{"formula": "trigonal Eu2YAl9", "sg": "P-3m1", "xc": "ML-r2SCAN meta-GGA", "reflectivity at 450 nm [%]": 61.5}
{"formula": "monoclinic Ca5Au5Zn2", "sg": "C2/m", "xc": "ML-r2SCAN meta-GGA", "reflectivity at 450 nm [%]": 57.7}
{"formula": "triclinic MoRh4Pd4", "sg": "P1", "xc": "ML-r2SCAN meta-GGA", "reflectivity at 450 nm [%]": 73.4}
{"formula": "tetragonal Co2Rh2GeSi", "sg": "P4mm", "xc": "ML-r2SCAN meta-GGA", "reflectivity at 450 nm [%]": 48.0}
{"formula": "orthorhombic La2Ga5Cu5Au9", "sg": "Pmmm", "xc": "ML-r2SCAN meta-GGA", "reflectivity at 450 nm [%]": 52.7}
{"formula": "Y2InZrO", "sg": "P4/mmm", "xc": "ML-r2SCAN meta-GGA", "reflectivity at 450 nm [%]": 54.8}
{"formula": "CuMgSbAs3", "sg": "P21/m", "xc": "ML-r2SCAN meta-GGA", "reflectivity at 450 nm [%]": 45.0}
{"formula": "rhombohedral La2Nd6Zn3In9Ge4", "sg": "R-3m", "xc": "ML-r2SCAN meta-GGA", "reflectivity at 450 nm [%]": 55.3}
{"formula": "monoclinic Ca2U4Ga9Rh12W3", "sg": "P2_1/c", "xc": "ML-r2SCAN meta-GGA", "reflectivity at 450 nm [%]": 51.9}
{"formula": "monoclinic Ca13Ag4Pt14Au3", "sg": "P2_1/m", "xc": "ML-r2SCAN meta-GGA", "reflectivity at 450 nm [%]": 47.0}
{"formula": "monoclinic ScHf2Ni4Al4", "sg": "Pm", "xc": "ML-r2SCAN meta-GGA", "reflectivity at 450 nm [%]": 51.1}
{"formula": "Y2PS", "sg": "R-3m", "xc": "ML-r2SCAN meta-GGA", "reflectivity at 450 nm [%]": 24.1}
{"formula": "tetragonal TaRuPd2", "sg": "P4/mmm", "xc": "ML-r2SCAN meta-GGA", "reflectivity at 450 nm [%]": 62.9}
{"formula": "triclinic Pd8In2Sb", "sg": "P-1", "xc": "ML-r2SCAN meta-GGA", "reflectivity at 450 nm [%]": 49.4}
{"formula": "orthorhombic Sc39Mo5As3N32", "sg": "Cmcm", "xc": "ML-r2SCAN meta-GGA", "reflectivity at 450 nm [%]": 30.9}
{"formula": "orthorhombic Sr2AlSn6", "sg": "Amm2", "xc": "ML-r2SCAN meta-GGA", "reflectivity at 450 nm [%]": 59.3}
{"formula": "tetragonal BaSrCa2Pt", "sg": "P4/mmm", "xc": "ML-r2SCAN meta-GGA", "reflectivity at 450 nm [%]": 43.6}
{"formula": "orthorhombic SrNb2P12Os2", "sg": "Fmmm", "xc": "ML-r2SCAN meta-GGA", "reflectivity at 450 nm [%]": 43.4}
{"formula": "PdCrMnGa", "sg": "F-43m", "xc": "ML-r2SCAN meta-GGA", "reflectivity at 450 nm [%]": 40.6}
{"formula": "tetragonal V5Ge2Si", "sg": "I4/mcm", "xc": "ML-r2SCAN meta-GGA", "reflectivity at 450 nm [%]": 47.7}
{"formula": "trigonal LaNbZn12Au12", "sg": "P-3m1", "xc": "ML-r2SCAN meta-GGA", "reflectivity at 450 nm [%]": 64.3}
{"formula": "tetragonal BaZn8Si3P2Pt15", "sg": "P-42m", "xc": "ML-r2SCAN meta-GGA", "reflectivity at 450 nm [%]": 49.8}
{"formula": "tetragonal Sr3Ga4CuAg35Au3", "sg": "P-4m2", "xc": "ML-r2SCAN meta-GGA", "reflectivity at 450 nm [%]": 70.3}
{"formula": "tetragonal Sc4Ir4Pt5", "sg": "I4/m", "xc": "ML-r2SCAN meta-GGA", "reflectivity at 450 nm [%]": 55.4}